# Values estimated by a neural network for real and hypothetical materials (not calculations)

- SrAgCd2(170) slab (space group Cmcm): ML-r²SCAN specific surface energy 0.7 J/m2
- amorphous As90Ta10 oxide: ML-HSE06 (remark: a learned potential made the glass) predicted energy gap including band tails 4.4 eV
- TiIrO4 (space group P21/c), (11-1) surface: ML-r²SCAN DFT-r2SCAN OOH adsorption energy 3.2 eV
- TiN(001) on a BaWO4(101) substrate: ML-r2SCAN+rVV10 (remark: this method failed a lab check) interface separation energy 0.6 J/m2
- AgMgO2 (space group C2/m), neutral O monovacancy, O-rich: ML-r²SCAN defect formation enthalpy ΔHf 2.0 eV
- Sn5S4(130) slab (space group Pmna): ML-r2SCAN+rVV10 E_vac − E_VBM 4.7 eV
- Tl2WO4 (space group Fddd), W vacancy: ML-r2SCAN+rVV10 with HSE06 band edges (remark: further charges may be stable) trap level Et − Ev (+1/0) 1.0 eV
- K4RbMn4HF14 (space group P2_1): ML-r2SCAN+U predicted band-gap energy 3.2 eV
- TiCdGa5 (space group P4/mmm): ML-r²SCAN predicted band-gap energy 0.0 eV
- SrNb2TeAl (space group I-4m2): ML-r²SCAN ΔHf -0.4 eV/atom
- Ra(OH)Cl(210) slab (space group Pnma), from the bulk band edges: ML-HSE06 E_vac − E_VBM 7.0 eV
- Ca2As3PRu2 (space group P-6m2): ML-r²SCAN predicted band-gap energy 0.0 eV
- RbMgNiF6 (space group Imma), (101) surface, from the bulk band edges: ML-HSE06 E_vac − E_VBM 8.7 eV
- AlGaP (Al content 62.5%)–AlGaP (Al content 18.75%) heterointerface, (001) orientation, at the in-plane lattice constant of In0.4375Ga0.5625P: ML-HSE06 + spin-orbit coupling (remark: this method failed a lab check) band offset CBM(Al0.1875Ga0.8125P) − CBM(Al0.625Ga0.375P) 0.2 eV
- Y5Zn4Ga (space group P4/mmm): ML-r²SCAN bulk modulus 66 GPa
- cubic BaF2(111) on top of chalcopyrite CuInTe2(103): ML-r2SCAN+rVV10 with HSE06 band edges band offset VBM(BaF2) − VBM(CuInTe2) -4.8 eV
- Eu(OH)I (space group C2/m): ML-r2SCANh electronic dielectric constant 3.6
- K2NiF4-type Sr2FeO4, iron–strontium anti-site defect pair, charge: 0: ML-r2SCAN+U energy cost of swapping two nearby atoms 5.9 eV
- K0.5Ag0.5Ta0.5Nb0.5O3–BiGaO3 heterointerface, (001) orientation, at the in-plane lattice constant of AgTaSe3: an ML model of a dielectric-dependent hybrid + spin-orbit coupling (remark: this method failed a lab check) band offset CBM(BiGaO3) − CBM(K0.5Ag0.5Ta0.5Nb0.5O3) 0.6 eV
- RuSbTe(010) slab (space group P2_1/c), from the bulk band edges: ML-HSE06 E_vac − E_VBM 5.2 eV
- KMgBr3 (space group Pnma): ML-r2SCAN+rVV10 me* 0.3 m0
- amorphous Zr60Y20Fe12Hf8 oxide: ML-r²SCAN (remark: a learned potential made the glass) static k value 22
- C16H20N2O8 (space group P-1): ML-r2SCAN+rVV10 bulk modulus 18 GPa
- In3B21N8O48 (space group P2_1/m): ML-r²SCAN effective mass of a hole (m*h) 11 m0